Estimates for ideal, clean interfaces

When P4/mbm Mo3B2(100) covered by P63/mmc Pm(0001) is calculated with ML-predicted r2SCAN+rVV10, the work of separation is 3.6 J/m².